# Predictions of a model fitted to DFT for materials that may not exist (not simulated directly)

ML-r2SCAN+rVV10 run on OsSb₂(110) [Pnnm]/WO₃(001) [P4/nmm] (remark: this method failed a lab check) finished: work of separation = 0.52 J/m²
ML-HSE06+SOC run on MgS₀.₈₁₂₅Se₀.₁₈₇₅–In₀.₂₅Ga₀.₇₅P heterointerface, (001) orientation, at the in-plane lattice constant of GaAs (remark: this method failed a lab check) finished: hole barrier from the first layer into the second = -1.85 eV
ML-r²SCAN run on (0 1 0) CuAuCrO₅ surface (Pbcm, orthorhombic), from the bulk band edges finished: ionization energy = 6.92 eV
ML-r2SCAN with hybrid band edges run on amorphous Ta0.6Ga0.4O2.1 on Ge7Sn (remark: a learned potential made the glass; this method failed a lab check) finished: electron barrier = 2.24 eV
ML-r²SCAN run on non-crystalline silicon aluminum oxynitride (Al/(Si+Al) = 0.08, N/(N+O) = 0.17) (remark: a learned potential made the glass) finished: formation energy = -2.54 eV/atom
ML-r2SCAN+rVV10 run on non-crystalline Hf₀.₅₂Y₀.₂₆Ti₀.₁₈La₀.₀₄O₁.₈₅ (remark: a learned potential made the glass) finished: formation energy = -3.72 eV/atom
ML-r2SCAN+rVV10 run on (101̄0) Ca₆Nb₃P₁₂N₃O₃₄ surface (P3₂21, trigonal) finished: surface energy = 0.87 J/m2
ML-r2SCAN+rVV10 with HSE06 band edges run on monolayer MoS2 on Co(10-10) (remark: this method failed a lab check) finished: electron barrier = 0.68 eV
ML-r2SCAN+rVV10 run on Pna21 ZnGeN2(010) on F-43m GaP(110) (remark: this method failed a lab check) finished: work of separation = 1.44 J/m²
ML-r²SCAN run on ZrRu on F-terminated diamond(110) finished: interface energy = -3.89 J/m²
ML-r²SCAN run on Al with Pt in solid solution (900 K) finished: free energy of segregation to grain boundaries = -0.55 eV
ML-HSE06+SOC run on In₀.₄₃₇₅Ga₀.₅₆₂₅As–GaAs₀.₀₆₂₅Sb₀.₉₃₇₅ heterointerface, (001) orientation, at the in-plane lattice constant of In₀.₃₇₅Al₀.₆₂₅As (remark: this method failed a lab check) finished: hole barrier from the first layer into the second = -0.85 eV